Approximate values from a learned model for known or invented materials

When rhombohedral LaAlO₃(011̄2) on top of cubic ErAuSn(110), fit 2 is calculated with ML-r²SCAN+rVV10 with HSE06 band edges (remark: 4f levels left out), the valence offset (film less substrate) is -3.55 eV. When Na₄CuLu₅Te₁₀ [#2] is calculated with ML-hybrid DFT (HSE06), the estimated band gap is 1.63 eV.